Estimates, from a fitted model

# ML-estimated enthalpy of formation ΔH_f [eV/atom]; ML-estimated modulus of rigidity [GPa]; ML-estimated melting point [kelvin]
CaSn4: -0.38 18.7 771
KNbI6: -0.77 5.4 651
Ca2Au7: -0.48 28.1 1354
GeCe2O4: -3.19 47.7 2004
SiPt3: -0.59 67 1560
EuGdO3: -3.62 65 2418
NbSb0.55Rh1.45: -0.50 67 1770
AgYF4: -3.32 29.2 1163
LaAl0.4Ni4.6: -0.31 58 1549
K3Rb2In3Te7: -0.89 7.7 906
Ni0.9Cu0.1O: -1.21 82 1907
tetragonal Ge3Os (space group P42/mnm): -0.12 83 1411
Mn3V4: -0.24 84 1720
SrAs: -1.20 24.5 1628
DyAgS2: -1.52 23.8 1472
Mg2Sn2O7: -2.33 86 2054